crystal  functional  ionisation energy [eV]
double perovskite Ca2InTaO6 (10-1) surface  ML-PBEsol  5.96